Values estimated by a neural network for known or invented materials.

According to an ML model of a dielectric-dependent hybrid + SOC, the β-AlGaO3/β-In0.25Ga1.75O3 heterojunction grown on β-Al0.5Ga1.5O3(−201) (remark: this method failed a lab check) has an electron barrier from the first layer into the second of -0.95 eV.
According to an ML model of a dielectric-dependent hybrid + SOC, the Ba0.5Pb0.5HfO3/SrHfO3 heterojunction grown on SrHfO3(001) (remark: this method failed a lab check) has an electron barrier from the first layer into the second of 1.29 eV.
According to an ML model of a dielectric-dependent hybrid + SOC, the Sr0.5Pb0.5TiO3/LaScO3 heterojunction grown on SrHf0.5Ge0.5O3(001) (remark: this method failed a lab check) has an electron barrier from the first layer into the second of 2.64 eV.
According to an ML model of a dielectric-dependent hybrid + SOC, the LaAl0.5Lu0.5O3/BiScO3 heterojunction grown on NaTaO3(001) (remark: this method failed a lab check) has an electron barrier from the first layer into the second of -2.34 eV.
According to an ML model of a dielectric-dependent hybrid + SOC, the BaHf0.5Ti0.5O3/BaZrO3 heterojunction grown on PbSnO3(001) (remark: this method failed a lab check) has an electron barrier from the first layer into the second of 0.76 eV.
At the ML model of a dielectric-dependent hybrid + SOC level, the LaAl0.5Sc0.5O3/CaSnO3 heterojunction grown on K0.5Ag0.5TaO3(001) (remark: this method failed a lab check) shows an electron barrier from the first layer into the second of -2.20 eV.
According to an ML model of a dielectric-dependent hybrid + SOC, Sr0.5Pb0.5HfO3/KTaO3 on NdScO3(001) (remark: this method failed a lab check) has an electron barrier from the first layer into the second of -1.31 eV.
According to an ML model of a dielectric-dependent hybrid + SOC, Ba0.5Sr0.5Sn0.25Ge0.75O3/Ba0.5Sr0.5Sn0.25Ti0.75O3 on Sr0.5Pb0.5Zr0.75Sn0.25O3(001) (remark: this method failed a lab check) has an electron barrier from the first layer into the second of 1.51 eV.
According to an ML model of a dielectric-dependent hybrid + SOC, the β-Al0.5Ga1.5O3/β-In0.5Ga1.5O3 heterojunction grown on β-In0.5Ga1.5O3(001) (remark: this method failed a lab check) has an electron barrier from the first layer into the second of -0.51 eV.
According to an ML model of a dielectric-dependent hybrid + SOC, the AgTaO3/AgSbO3 heterojunction grown on Sr0.5Pb0.5TiO3(001) (remark: this method failed a lab check) has an electron barrier from the first layer into the second of -2.21 eV.
At the ML model of a dielectric-dependent hybrid + SOC level, SrSnO3/SrHfO3 on Ba0.5Ca0.5ZrO3(001) (remark: this method failed a lab check) shows an electron barrier from the first layer into the second of 2.41 eV.
At the ML model of a dielectric-dependent hybrid + SOC level, the LaScO3/Sr0.5Ca0.5ZrO3 heterojunction grown on KTaO3(001) (remark: this method failed a lab check) shows an electron barrier from the first layer into the second of -0.77 eV.
At the ML model of a dielectric-dependent hybrid + SOC level, SrHfO3/Ba0.5Pb0.5SnO3 on SrSnO3(001) (remark: this method failed a lab check) shows an electron barrier from the first layer into the second of -2.85 eV.
According to an ML model of a dielectric-dependent hybrid + SOC, the YAl0.5Sc0.5O3/SrZrO3 heterojunction grown on SrTiO3(001) (remark: this method failed a lab check) has an electron barrier from the first layer into the second of -1.33 eV.
At the ML model of a dielectric-dependent hybrid + SOC level, the Sr0.5Pb0.5Ti0.75Ge0.25O3/Ba0.5Sr0.5TiO3 heterojunction grown on NaTa0.75Nb0.25O3(001) (remark: this method failed a lab check) shows an electron barrier from the first layer into the second of -0.14 eV.
According to an ML model of a dielectric-dependent hybrid + SOC, the SrSnO3/SrZr0.75Hf0.25O3 heterojunction grown on La0.5Bi0.5ScO3(001) (remark: this method failed a lab check) has an electron barrier from the first layer into the second of 1.83 eV.